{"formula": "VMo(BO3)2", "sg": "R-3, no. 148", "xc": "ML-r2SCAN+U", "remark": "without LO-TO splitting", "ω_max(Γ) [cm^-1]": 1235}
{"formula": "ZnAuF5", "sg": "P-1", "xc": "ML-r²SCAN", "remark": "without LO-TO splitting", "ω_max(Γ) [cm^-1]": 605}
{"formula": "cesium silver bismuth bromide (Cs2AgBiBr6)", "sg": "Fm-3m, no. 225", "xc": "ML-r2SCAN+rVV10", "remark": "without LO-TO splitting", "ω_max(Γ) [cm^-1]": 181}
{"formula": "copper(I) vanadate (Cu3VO4)", "sg": "C2/m, no. 12", "xc": "ML-r²SCAN", "remark": "without LO-TO splitting", "ω_max(Γ) [cm^-1]": 774}
{"formula": "PbHf3O8", "sg": "P2, no. 3", "xc": "ML-r²SCAN", "remark": "without LO-TO splitting", "ω_max(Γ) [cm^-1]": 745}
{"formula": "YCSbO6", "sg": "P-31c, no. 163", "xc": "ML-r²SCAN", "remark": "without LO-TO splitting", "ω_max(Γ) [cm^-1]": 1195}
{"formula": "Sr2Rh5B4", "sg": "Fmmm, no. 69", "xc": "ML-r²SCAN", "remark": "without LO-TO splitting", "ω_max(Γ) [cm^-1]": 654}
{"formula": "Sc2InN3", "sg": "R3, no. 146", "xc": "ML-r²SCAN", "remark": "without LO-TO splitting", "ω_max(Γ) [cm^-1]": 638}
{"formula": "SnOTe", "sg": "C2, no. 5", "xc": "ML-r2SCAN+rVV10", "remark": "without LO-TO splitting", "ω_max(Γ) [cm^-1]": 640}
{"formula": "BaIn2Si3O10", "sg": "P21/m, no. 11", "xc": "ML-r²SCAN", "remark": "without LO-TO splitting", "ω_max(Γ) [cm^-1]": 1094}
{"formula": "Ba4Lu2Sc3F23", "sg": "C2/m, no. 12", "xc": "ML-r²SCAN", "remark": "without LO-TO splitting", "ω_max(Γ) [cm^-1]": 537}
{"formula": "Zn2WO5", "sg": "C2/c, no. 15", "xc": "ML-r²SCAN", "remark": "without LO-TO splitting", "ω_max(Γ) [cm^-1]": 885}
{"formula": "LaAl(BO3)2", "sg": "R-3, no. 148", "xc": "ML-r²SCAN", "remark": "without LO-TO splitting", "ω_max(Γ) [cm^-1]": 1274}
{"formula": "MgZn7Br16", "sg": "Ibam", "xc": "ML-r2SCAN+rVV10", "remark": "without LO-TO splitting", "ω_max(Γ) [cm^-1]": 290}
{"formula": "Ca2HfZrCd2O8", "sg": "P-31m, no. 162", "xc": "ML-r²SCAN", "remark": "without LO-TO splitting", "ω_max(Γ) [cm^-1]": 688}
{"formula": "SrAlNbO5", "sg": "C2/c, no. 15", "xc": "ML-HSE06", "remark": "without LO-TO splitting", "ω_max(Γ) [cm^-1]": 928}